Neither calculated nor measured, every value below is a machine-learned model's estimate of what the named method would find. Some random noise has been added.

Based on surrogate HSE06, the binding energy (positive if they attract) (between neutral defects) for C at an interstitial site paired with a substitutional Hf impurity at the Si site (C_i–Hf_Si) in zircon (ZrSiO4) is estimated at about 0.9 eV.
Method: surrogate r2SCAN; property: work of adhesion (energy per area to part the interface into relaxed surfaces, leaving the impurity where the energy is lower); structure: the Au(111)/C49-type TiSi2(001) boundary decorated with H at a dose of 6.7e14 cm^-2 (remark: not checked against measurements); value: about 1.2 J m-2.
Surrogate HSE06 predicts the binding energy of the complex for neutral defects (> 0 is attractive) for a vacancy of Ge next to Cu on Si's site in zinc-blende SiGe (F-43m, an ordered alloy) to be 1.1 eV.
With surrogate HSE06, the binding energy E_b (neutral defects, energy released on pairing) for an Ag–P defect pair (Agᵢ–P_O) in monoclinic HfO₂ is 3.6 eV.
Q: What is the surrogate HSE06 interstitial trapping energy for an extra O atom between lattice sites attached to the C3V cluster in diamond cubic Si (Fd-3m) (remark: all defects neutral)? A: 1.6 eV.
Property: interstitial trapping energy; system: interstitial Pd held at the dopant-decorated vacancy Sb3V in diamond-cubic germanium (Fd-3m) (remark: all defects neutral); surrogate HSE06 value: about 2.0 eV.
Method: surrogate HSE06; property: complex binding energy for neutral pair from neutral constituents (> 0 is attractive); structure: Be on Si's site next to interstitial Li in zinc-blende SiGe (F-43m, an ordered alloy); value: 1.49 eV.
Checked the surrogate HSE06 total cluster binding energy for a vacancy decorated with three B and one N on adjacent substitutional sites in diamond-cubic germanium (remark: all defects neutral) and got about 2.1 eV.
The table lists the surrogate r2SCAN relaxed interfacial work of separation for In(101) on Sr-terminated SrVO3(001) with B at a coverage of 0.88 ML trapped beneath the film (remark: not checked against measurements) as 1.0 J m-2.
